Machine-learning estimates, not calculations

compound & functional & remark & interfacial work of separation [J m⁻²] \\
\hline
tetragonal Nb$_{5}$Se$_{4}$(110)/L21 Co$_{2}$FeAl(111) junction & surrogate r2SCAN+rVV10 & - & 2.25 \\
Pm-3n Mo3Si(100) on Pnma BaBr2(100) & surrogate r2SCAN+rVV10 & this method failed a lab check: work of separation & 0.9 \\